Estimates for ideal, clean interfaces

Compound  Method  Remark  Result
Rh(111) on LaOBr(001) (matlockite structure)  estimated r²SCAN+rVV10  this method failed a lab check: a work of adhesion's change between two substrates  reversible work per unit area to separate the interface into two free surfaces 0.55 J/m^2
P-3m1 PtTe2(0001) on F-43m BeSe(111)A  estimated r²SCAN+rVV10  this method failed a lab check: work of separation  work per unit area to separate the interface into two free surfaces 0.36 J/m^2
P63/mmc Hf(0001) on Fd-3m HfMo2(110)  estimated r²SCAN+rVV10  -  work per unit area to separate the interface into two free surfaces 4.3 J/m^2
LaTe(100) (Fm-3m)/Tb(0001) (P63/mmc) stack  estimated r²SCAN+rVV10  -  work per unit area to separate the interface into two free surfaces 1.29 J/m^2
Fm-3m PbSe(110) on Pnma LaYO3(100)  estimated r²SCAN+rVV10  -  work per unit area to separate the interface into two free surfaces 1.03 J/m^2
Y(0001) on Ni2B(101) (CuAl2 structure)  estimated r²SCAN+rVV10  this method has passed no lab check, and failed one on pairs that react  reversible work per unit area to separate the interface into two free surfaces 4.21 J/m^2
TiH2(101) (I4/mmm)/CoSn2(100) (I4/mcm) stack  estimated r²SCAN+rVV10  -  work per unit area to separate the interface into two free surfaces 1.43 J/m^2
NbP(001) (I41md)/HgCdO2(100) (C2/m) stack  estimated r²SCAN+rVV10  this method failed a lab check: work of separation  work per unit area to separate the interface into two free surfaces 3.47 J/m^2
MgAu(110) (Pm-3m)/TiO2(101) (P42/mnm) stack  estimated r²SCAN+rVV10  this method failed a lab check: work of separation  work per unit area to separate the interface into two free surfaces 1.59 J/m^2
P63/mmc Ru(0001) on Im-3m V(100)  estimated r²SCAN+rVV10  -  work per unit area to separate the interface into two free surfaces 5.25 J/m^2
RuO2(100) (P42/mnm)/Nb2GaC(10-10) (P63/mmc) stack  estimated r²SCAN+rVV10  -  work per unit area to separate the interface into two free surfaces 2.67 J/m^2
Ru(0001) (P63/mmc)/Cu2ZnGeS4(103) (I-42m) stack  estimated r²SCAN+rVV10  this method failed a lab check: work of separation  work per unit area to separate the interface into two free surfaces 2.48 J/m^2
Ca3WO6(001) (P21/c)/CaZrO3(001) (Pnma) stack  estimated r²SCAN+rVV10  -  work per unit area to separate the interface into two free surfaces 1.59 J/m^2
YB2(10-10) (P6/mmm)/Al4C3(0001) (R-3m) stack  estimated r²SCAN+rVV10  this method failed a lab check: work of separation  work per unit area to separate the interface into two free surfaces 3.66 J/m^2
ZrAl3(101) (I4/mmm)/Pd3S(111) (Cmcm) stack  estimated r²SCAN+rVV10  -  work per unit area to separate the interface into two free surfaces 4.42 J/m^2
Hf(10-11) (P63/mmc)/GeTe(110) (Fm-3m) stack  estimated r²SCAN+rVV10  this method failed a lab check: work of separation  work per unit area to separate the interface into two free surfaces 2.35 J/m^2